{"compound": "Ru₄Zr₃Sc", "space_group": "No. 47", "system": "Zr–Ru antisite pair, charge: 0", "method": "ML-r2SCAN", "energy to exchange two nearby atoms [eV]": 3.1}
{"compound": "Ga₃Na₃Te₂O₁₂ garnet", "system": "at 300 K", "method": "ML-r2SCAN", "isotopically pure lattice thermal conductivity [W/(m K)]": 4}
{"compound": "non-crystalline W (mass density 3.289 g cm⁻³)", "method": "ML-r2SCAN+rVV10", "remark": "a learned potential made the glass", "Young's modulus [GPa]": 464}
{"compound": "Cr2Ti5O13", "space_group": "P-1", "method": "ML-r2SCAN+U", "hole mass [m_e]": 14}